Estimated by a model fitted to DFT

At the surrogate HSE06 level, a complex of S in place of one Si atom and a Li interstitial in silicon shows a binding energy (Fermi level at the conduction band's bottom) of 0.78 eV. At the ML-estimated HSE06 level, Ge on Sn's site next to In on Sn's site in rutile SnO2 shows a binding energy (positive if they attract) (Fermi level at the valence band's top) of 0.09 eV. According to ML-estimated HSE06, a single Li interstitial adjacent to a single Mn interstitial in beta-Ga2O3 (C2/m) has an energy gain upon Li_i(+1) + Mn_i(+3) → Li_i–Mn_i(+4) of -0.87 eV. According to ML-HSE06, a nearest-neighbor pair of S on the Si site and F on the C site in 4H-SiC (P63mc) has a binding energy associated with F_C(0) + S_Si(0) → F_C–S_Si(0) of 2.89 eV. According to estimated HSE06, Mg on Si's site next to P on O's site in low quartz (SiO2) has a binding energy with the Fermi level at mid-gap of 2.68 eV. According to estimated HSE06, C on O's site next to K on Hf's site in monoclinic HfO2 has an energy lowering upon pairing, C_O(0) + K_Hf(-3) → C_O–K_Hf(-3) of 1.17 eV. According to ML-estimated HSE06, substitutional As on the Zr sublattice paired with La at a Zr site in HfZrO4 (Pc) (an ordered alloy) has a binding energy (positive if they attract) (As_Zr(+1) + La_Zr(+1) → As_Zr–La_Zr(+2)) of 0.47 eV. At the ML-predicted HSE06 level, a complex of Fe at an Al site and Zn in place of one Al atom in α-Al2O3 shows a fixed-charge binding energy (q = -2) of -0.4 eV. According to surrogate HSE06, a complex of S substituting for N and a Cu interstitial in alpha-GaN has a binding energy (positive if they attract) (between neutral defects) of 0.91 eV. According to ML-predicted HSE06, a Ca_Zn substitution next to tin at a gallium site in InGaZnO4 (P2/m) (an ordered alloy) has a binding energy (positive if they attract) (between neutral defects) of 0.02 eV. According to ML-predicted HSE06, the Be_Zr-H_i complex in monoclinic ZrO2 has a binding energy (positive if they attract) (Be_Zr(-2) + H_i(-1) → Be_Zr–H_i(-3)) of 0.06 eV.